Predictions of a model fitted to DFT for real and hypothetical materials.

1. Ba2CuO3 (Immm), Ba migration by the vacancy mechanism, charge: 2, path: the easiest: ML-HSE06 on a learned potential's paths migration barrier 1.39 eV
2. lanthanum molybdenum oxide La3MoO7 (Cmcm, orthorhombic): ML-hybrid DFT (HSE06) predicted band gap 1.49 eV
3. yttrium indium aluminum sulfide YIn2AlS6 (C2/c, monoclinic): ML-DFT (r2SCAN) mean electron effective mass 0.63 m_e
4. zirconium telluride Zr5Te8 (P-3m1, trigonal): ML-r2SCAN+rVV10 formation energy -1.04 eV/atom
5. Ag (Fm-3m), (111) surface: ML-DFT (r2SCAN) adsorption energy of OOH by r2SCAN 3.89 eV
6. rosiaite-type PbSb2O6(10-11)/orthorhombic NdRhO3(100): ML-r2SCAN+rVV10 with HSE06 band edges (remark: 4f levels left out) valence offset (film less substrate) -0.89 eV
7. LiSr3VO6 (C2/m): ML-hybrid DFT (HSE06) electronic permittivity 4.07
8. CuSi2BAs4 (I-4, tetragonal), vacancy on the B sublattice (V(B)): ML-hybrid DFT (HSE06) (remark: further charges may be stable) transition level above valence band (0/-1) 0.17 eV
9. cubic PbS(100)/B3 AlSb(111)B interface: ML-r2SCAN+rVV10 (remark: this method failed a lab check) work of separation 0.80 J/m²
10. PbTc on amorphous ZrO2 with 4.5 O/nm² between them: ML-DFT (r2SCAN) (remark: a learned potential made the glass; this method failed a lab check) effective work function 4.56 eV
11. NbGaSe2N (P4/nmm, tetragonal): ML-r2SCAN+rVV10 predicted band gap 0.00 eV
12. SiBSbSe2S4 (P4212, tetragonal): ML-r2SCAN and r2SCAN+rVV10 static dielectric constant 9.3
13. amorphous Te-Si-Ge-Se (23 at.% Si, 20 at.% Ge and 20 at.% Se, balance Te): ML-r2SCAN+D3 (remark: a learned potential made the glass) predicted gap without tail states 1.36 eV
14. TiO2(100) [P42/mnm]/monoclinic La2SiO5(010): ML-r2SCAN+rVV10 with HSE06 band edges valence offset (film less substrate) -0.09 eV
15. CaLaIn18Ir4 intermetallic (P-4m2, tetragonal): ML-PBEsol with spin–orbit coupling phonon-limited resistivity at 300 K 70 μΩ cm
16. Mg2Ag7Sn2Bi (Cmmm): ML-DFT (r2SCAN) formation energy -0.02 eV/atom